Surrogate-model predictions

monoclinic hafnium(IV) oxide, carbon-lithium pair (C_Hf–Liᵢ); ML-predicted HSE; binding energy (isolated defects minus complex) for (C_Hf-Liᵢ)⁵⁻ formed from C_Hf⁴⁻ + Liᵢ⁻: 2.63 eV
diamond-cubic germanium, magnesium-sulfur pair (Mg_Ge–S_Ge); ML-predicted HSE; binding energy (isolated defects minus complex) for neutral pair from neutral constituents: 2.71 eV
diamond cubic Si (Fd-3m), interstitial vanadium (V, which isn't a vacancy) next to interstitial vanadium (V, which isn't a vacancy); surrogate HSE; binding energy (isolated defects minus complex) for (vanadiumᵢ-vanadiumᵢ)²⁺ formed from vanadiumᵢ⁺ + vanadiumᵢ⁺: 0.7 eV
HfZrO4 (Pc), In on Zr's site next to Mg on Zr's site, an ordered alloy; ML-estimated HSE; binding energy (isolated defects minus complex) for EF = Ev + Eg/2: -0.22 eV
ZB gallium monoarsenide, copper-nitrogen pair (Cuᵢ–Nᵢ); ML-estimated HSE; binding energy (isolated defects minus complex) for (Cuᵢ-Nᵢ)⁰ formed from Cuᵢ⁺ + Nᵢ⁻: 1.01 eV
indium gallium zinc oxide (InGaZnO₄) (#10), hafnium-lanthanum pair (Hf_In–La_Zn), modeled as an ordered alloy; ML-estimated HSE; binding energy (isolated defects minus complex) for (Hf_In-La_Zn)²⁺ formed from Hf_In⁺ + La_Zn⁺: -0.08 eV
wurtzite AlN (P63mc), interstitial Cl next to interstitial H; ML-estimated HSE; binding energy (isolated defects minus complex) for neutral pair from neutral constituents: 2.55 eV
wurtzite BeO (P63mc), Te on O's site next to interstitial H; estimated HSE; binding energy (isolated defects minus complex) for neutral pair from neutral constituents: 0.55 eV
c-diindium trioxide, germanium-rhenium pair (Ge_In–Re_In); ML-HSE; binding energy (isolated defects minus complex) for neutral pair from neutral constituents: -0.25 eV
CaF2 (Fm-3m), Hf on Ca's site next to interstitial O; ML-estimated HSE; binding energy (isolated defects minus complex) for (Hf_Ca-Oᵢ)⁻ formed from Hf_Ca⁺ + Oᵢ²⁻: 1.48 eV
4H-carborundum, calcium-potassium pair (Ca_Si–Kᵢ); estimated HSE; binding energy (isolated defects minus complex) for (Ca_Si-Kᵢ)⁺ formed from Ca_Si⁰ + Kᵢ⁺: 0.64 eV
wurtzite gallium mononitride (#186), titanium-yttrium pair (Ti_Ga–Y_Ga); surrogate HSE; binding energy (isolated defects minus complex) for (Ti_Ga-Y_Ga)⁰ formed from Ti_Ga⁰ + Y_Ga⁰: 0.14 eV
cubic yttrium sesquioxide, hafnium-phosphorus pair (Hf_Y–P_Y); ML-estimated HSE; binding energy (isolated defects minus complex) for (Hf_Y-P_Y)²⁻ formed from Hf_Y⁰ + P_Y²⁻: 1.08 eV
hafnium(IV) silicate (HfSiO₄) (#141), cadmium-copper pair (Cd_Hf–Cuᵢ); ML-HSE; binding energy (isolated defects minus complex) for (Cd_Hf-Cuᵢ)⁻ formed from Cd_Hf²⁻ + Cuᵢ⁺: 1.38 eV
anatase (titanium(IV) oxide), fluorine-rhenium pair (F_O–Re_Ti); surrogate HSE; binding energy (isolated defects minus complex) for (F_O-Re_Ti)⁺ formed from F_O⁺ + Re_Ti⁰: -0.11 eV
zinc-blende indium monophosphide, sulfur-on-phosphorus substitution adjacent to a vanadium interstitial defect; surrogate HSE; binding energy (isolated defects minus complex) for (S_P-vanadiumᵢ)³⁺ formed from S_P⁺ + vanadiumᵢ²⁺: -0.71 eV
beta-trisilicon tetranitride, carbon-chromium pair (C_N–Crᵢ); surrogate HSE; binding energy (isolated defects minus complex) for neutral pair from neutral constituents: 2.92 eV
beta-Ga2O3 (C2/m), Al on Ga's site next to As on O's site; ML-HSE; binding energy (isolated defects minus complex) for (Al_Ga-As_O)³⁺ formed from Al_Ga⁰ + As_O³⁺: 0.06 eV
m-zirconium(IV) oxide, calcium-hafnium pair (Ca_Zr–Hf_Zr); ML-predicted HSE; binding energy (isolated defects minus complex) for (Ca_Zr-Hf_Zr)²⁻ formed from Ca_Zr²⁻ + Hf_Zr⁰: 0.02 eV
red copper oxide (Cu₂O) (#224), hafnium-hydrogen pair (Hf_Cu–Hᵢ); ML-estimated HSE; binding energy (isolated defects minus complex) for (Hf_Cu-Hᵢ)⁺ formed from Hf_Cu⁺ + Hᵢ⁰: 0.27 eV
sinoite (disilicon dinitride oxide), boron-zinc pair (B_Si–Zn_Si); ML-predicted HSE; binding energy (isolated defects minus complex) for (B_Si-Zn_Si)²⁻ formed from B_Si⁻ + Zn_Si⁻: -0.06 eV
h-BN (P63/mmc), Ga on B's site next to a vacancy of N; ML-estimated HSE; binding energy (isolated defects minus complex) for neutral pair from neutral constituents: 3.39 eV
2H-WSe2 (P63/mmc), Mg on W's site next to Nb on W's site; surrogate HSE; binding energy (isolated defects minus complex) for (Mg_W-Nb_W)²⁻ formed from Mg_W⁻ + Nb_W⁻: -0.28 eV
alpha-aluminum(III) oxide (#167), nitrogen-manganese pair (N_O–Mnᵢ); estimated HSE; binding energy (isolated defects minus complex) for (N_O-Mnᵢ)²⁻ formed from N_O⁻ + Mnᵢ⁻: -0.04 eV